Estimates, from a fitted model

Columns: ML-estimated lattice constant [angstroms]; ML-estimated Debye temperature θ_D [K]
Mn4N0.08C0.92 [Pm-3m, cubic] is 4.803, 485
intermetallic HfHg3 [Pm-3m, cubic] is 4.268, 156
Ba0.9Ca2.1FeIr2O8.5 [P63/mmc] is 5.729, 360
YbAl3Fe4O12 (ytterbium aluminum iron oxide) [R32, rhombohedral] is 7.98, 622
CrGePd [P6_3/mmc, hexagonal] is 4.847, 269
SrCd6Ga6Se16 (strontium cadmium gallium selenide) [P-6, hexagonal] is 8.45, 198
TbFe1.77Co0.23Si2 [I4/mmm] is 3.870, 453
Rb2Mo9O11 (rubidium molybdenum oxide) [R-3c, rhombohedral] is 7.12, 346
Zr2Ga2O7 [Fd-3m] is 10.08, 608
In3RhS6 (indium rhodium sulfide) [P6_322, hexagonal] is 7.48, 279
intermetallic HoBi6Sn6 [P6/mmm, hexagonal] is 6.79, 156
Zr4Pd2C (zirconium palladium carbide) [Fd-3m, cubic] is 12.98, 243
BaNd2CoSe5 (barium neodymium cobalt selenide) [I4/mcm, tetragonal] is 8.37, 223
Nb14BaS2 (niobium barium sulfide) [R-3, rhombohedral] is 9.49, 275
sodium hexachlorohafnate [Fm-3m, cubic] is 8.90, 190
KCa4Ge3S10Cl [P63] is 9.86, 280
intermetallic Ce3TlV3 [P6_3/m, hexagonal] is 10.21, 190
MgNi3C0.91B0.09 [Pm-3m, cubic] is 4.026, 315
SmYbV2O8 (samarium ytterbium vanadium oxide) [I4_1/amd, tetragonal] is 7.41, 409
ScNb0.8P0.2N [P-62m] is 5.230, 547
CsEuSe2 (cesium europium selenide) [R-3m, rhombohedral] is 4.442, 163
CoP1.1As1.9 [Im-3, cubic] is 8.00, 471
Nd0.1Zr4.9AlSn3 [P63/mcm] is 8.67, 333
Ba2NbN3 (barium niobium nitride) [Fm-3m, cubic] is 7.01, 271